Estimates only: a machine-learned model predicted what each named method would give, and no value below is a calculation or measurement. Some random noise has been added.

Modelling an extra Fe atom between lattice sites added to the vacancy-dopant cluster GeV in Si (Fd-3m) (remark: all defects neutral) with ML-HSE06, one finds that the stepwise interstitial binding energy is 4.30 eV.
The short answer is that the ML-HSE06 neutral-pair binding energy for α-quartz SiO2 with Mg occupying one Si site sitting right next to the Na interstitial is 6.4 eV.
For the segregation energy (dopant energy at the best interface site minus that inside the semiconductor) for an extra Ta atom between lattice sites at the MoN (rock salt)/Si(110) interface (remark: an idealized interface), the ML-r2SCAN value is -0.85 eV.
Modelling a layer of Au(001) on a substrate of rutile-type IrO2(110) with 8.8e14 P atoms per square centimetre sandwiched between them (remark: not checked against measurements) with ML-r2SCAN, one finds that the relaxed film-substrate work of separation is 1.2 J/m².
Question: For TiSi (FeB type) on SiGe(110) with Pd at an interstitial site at the interface (remark: an idealized interface), what is the best-site segregation energy in ML-r2SCAN? Answer: about -1.58 eV.
For Si containing Nb at an interstitial site attached to a vacant site bordered by three As in substitutional positions (remark: all defects neutral), the interstitial-to-cluster binding energy expected from ML-HSE06 is about 2.0 eV.
With ML-HSE06, the pair stabilization energy (energy saved by combining two neutral defects into a neutral complex) for the 1NN complex of Zn on the Cd sublattice with vanadium occupying one Cd site in CdTe is about 0.5 eV.
Note that the ML-r2SCAN minimum segregation energy (interface minus semiconductor interior, at the most favourable site) for Mo at an interstitial site at the buried interface of V3Ge-covered Si(001) (remark: an idealized interface) is about -2.4 eV.
If ML-HSE06 is used for Ge containing an interstitial Zr atom attached to a vacancy whose nearest neighbours include two S, the resulting neutral-interstitial binding energy is 3.1 eV.
The segregation energy (final minus initial energy as the dopant leaves the semiconductor interior for the best interface site) obtained with ML-r2SCAN for a single Cr interstitial at the Si(001) face beneath a layer of CoAl (CsCl type) (remark: an idealized interface) is about -1.62 eV.
Method: ML-r2SCAN+rVV10; property: relaxed work of separation; structure: the RuAl(110)/tungsten carbide-type MoC(10-10) interface after the addition of 5.4e14 atoms/cm² of O (remark: this method has passed no lab check, and failed one on pairs that react); value: 2.1 J/m².
ML-r2SCAN puts the segregation energy (dopant energy at the best interface site minus that inside the semiconductor) for Sb substituting for Si at the Si(111) face beneath a layer of Ir (remark: an idealized interface) at -1.0 eV.
